# Estimates from a network trained on simulations for materials that may not exist (not calculations)

According to ML-PBEsol+U, Ti$_2$HfGeO$_8$ in No. 13 has an electronic permittivity of 5.90.
According to ML-r2SCAN+rVV10, Mg$_4$TeS$_3$ in No. 215 has a shear modulus of 18.2 GPa.
According to ML-r2SCAN meta-GGA, CuGa2 on Ge(001) has an interface energy of 0.73 J/m².
According to ML-r2SCAN+rVV10 with HSE06 band edges, R-3m Ti8C5(01-12) on Cm ScAl3N4(010) [wurtzite (11-20)] (remark: this method failed a lab check) has an electron barrier of 2.06 eV.
According to ML-GGA-PBEsol, Ti$_2$Zr$_2$N$_3$ in No. 12 has an estimated band gap of 0.00 eV.
At the ML-r2SCAN+U level, IrCoSrO$_6$ in No. 138 shows an estimated band gap of 0.15 eV.
According to ML-r2SCAN meta-GGA, Hf$_4$NaRbN$_6$ in No. 8 has a mean electron effective mass of 0.82 m_e.
At the ML-r2SCAN meta-GGA level, Cs$_8$BaLiSi$_3$AgTe$_{12}$ in No. 82 shows a static dielectric constant of 8.7.
According to ML-r2SCAN meta-GGA, amorphous Te79Sc21 oxide (remark: a learned potential made the glass) has a formation energy of -1.79 eV/atom.
At the ML-r2SCAN meta-GGA level, Sc12Si4B3C in Cmmm (remark: without LO-TO splitting) shows a highest zone-center phonon frequency of 647 cm-1.
At the ML-HSE06 hybrid DFT level, Ru$_4$Ta$_8$CsS$_2$ in No. 63 shows an estimated band gap of 0.00 eV.
According to ML-r2SCAN meta-GGA, a Ca$_2$SiGe$_2$(100) slab in No. 127 has a work function of 3.45 eV.
According to ML-r2SCAN with HSE06 band edges, a Zr$_2$Si contact to c-BN(001) (remark: this method failed a lab check) has an electron barrier of 3.26 eV.
At the ML-r2SCAN+U level, TiAl$_2$InO$_6$ in No. 2 shows a shear modulus of 75 GPa.
At the ML-r2SCAN+rVV10 with HSE06 band edges level, the BaHCl(001) (P4/nmm)/GaAs(100) (F$\bar{4}$3m) interface shows a valence offset (film less substrate) of -2.05 eV.
At the ML-r2SCAN+rVV10 level, Ir(111) (Fm$\bar{3}$m)/AgAlTe$_2$(110) (I$\bar{4}$2d) (remark: this method failed a lab check) shows a work of separation of 2.08 J/m².
According to ML-r2SCAN meta-GGA, Ir$_8$Ca$_4$As$_7$ in No. 11 has a shear modulus of 56 GPa.
According to ML-HSE06 hybrid DFT, a Li$_2$B$_2$Se$_3$S(001) slab in No. 5 (from the bulk band edges) has an ionization energy of 5.94 eV.
At the ML-r2SCAN+rVV10 level, TmIn$_3$(111) (Pm$\bar{3}$m)/HgI$_2$(001) (P4$_2$/nmc) (remark: this method failed a lab check) shows a work of separation of 0.60 J/m².
According to ML-r2SCAN with HSE06's shift, non-crystalline germanium bismuth lanthanum oxide (Ge$_{0.53}$Bi$_{0.26}$La$_{0.21}$O$_{1.765}$) (remark: a learned potential made the glass; this method failed a lab check) has an estimated Tauc gap of 4.18 eV.
At the ML-r2SCAN meta-GGA level, W2RhPt2 in C222 shows a mean linear thermal expansion at 300 K of 7.0 ppm/K.
At the ML-r2SCAN meta-GGA level, Sc$_2$Sr$_2$O$_5$ in No. 5 (remark: without LO-TO splitting) shows a highest zone-center phonon frequency of 674 cm-1.
According to ML-r2SCAN meta-GGA, amorphous W53Ni38Ta9 (remark: a learned potential made the glass) has a formation energy of 0.21 eV/atom.
According to ML-r2SCAN meta-GGA, ZnCuSi in No. 194 has a plasma frequency of 7.94 eV.